Machine-learning estimates, not calculations

monoclinic hafnium dioxide in P21/c, No. 14, hafnium-site sodium complexed with an oxygen vacancy defect
functional: ML-predicted hybrid DFT (HSE06)
binding energy (positive if they attract) (Fermi level at the conduction band's bottom): -0.16 eV